Estimates, from a fitted model

# ML-estimated energy of formation [eV per atom]; ML-estimated bulk modulus B [GPa]; ML-estimated thermal conductivity λ [W/(m K)]
YMg3: -0.14 43.8 41.1
Al0.4Co2.6O4: -1.6 231 9.0
Na9FeMo3N10: -0.45 55 3.14
GaBr: -0.72 18.3 1.21
Ta2In9Os3: -0.09 112 4.45
Pt4Au: 0.05 260 47.8
Ge2C: 0.23 138 70
TiCl5: -1.6 7.7 1.24
KZnN: -0.19 59 6.7
BaFe(SiO3)2: -2.9 84 2.18
Sr4.75Tb0.25Cd3: -0.25 22.6 6.4
V8Ni2Ge3S20: -0.9 74 2.08
CsHf0.39W1.61O6: -2.5 72 1.48
Li2NiS4: -0.8 41.6 2.20
HgH3C5O5: -0.60 17.4 1.92
ZrMnSiS5: -1.3 45.5 1.79
Rb3BaMn2I2Br7: -1.8 16.6 0.483
Al4Ho: -0.34 79 29.1
CsZnBr3: -1.6 12.1 0.445
Mn3Sn0.39N1.56: -0.41 127 7.2
CaO2: -2.3 109 5.5
GdTc3SBr13: -0.9 14.4 0.67
LaSnO3: -2.8 114 2.58
YAg2: -0.29 77 61